Estimated by a model fitted to DFT

crystal  functional  work of separation W_sep [J m⁻²]
Fm-3m Au(110) on Pnma Cr3C2(101)  ML-estimated r2SCAN+rVV10  3.04